Compound & Space group & Case & Method & Ionization potential [eV] \\
\hline
YCuS$_2$ (111) & #19 & from the bulk band edges & ML-r²SCAN & 5.3 \\
ZnCo2CdTe4 & P1 & (100) surface, from the bulk band edges & ML-r²SCAN+rVV10 & 5.2 \\
Rb2TeS2 & Cmc21 & (010) surface, from the bulk band edges & ML-HSE & 4.1 \\
CaH2P2O7 & C2/c & (010) surface, from the bulk band edges & ML-r²SCAN & 8.4 \\
RuPSe & P21/c & (001) surface, from the bulk band edges & ML-r²SCAN & 5.3 \\
Cd$_4$BiSb$_3$P$_3$N ($\bar{1}$11) & #2 & from the bulk band edges & ML-r²SCAN & 4.6 \\
YbFeO$_3$ (001) & #62 & from the bulk band edges & ML-r²SCAN & 5.3 \\
Sr$_4$Al$_2$O$_6$(O$_2$) & #14 & (100) surface plane, from the bulk band edges & ML-r²SCAN & 4.4 \\
SrNaVO$_4$ (101) & #11 & from the bulk band edges & ML-r²SCAN & 5.9 \\
CrO (102) & #59 & from the bulk band edges & ML-r²SCAN+U & 4.1 \\
TiPtSn (100) & #216 & from the bulk band edges & ML-r²SCAN & 4.7 \\
Ni(VO)$_2$(PO$_4$)$_2$ (010) & #14 & from the bulk band edges & ML-HSE & 7.5 \\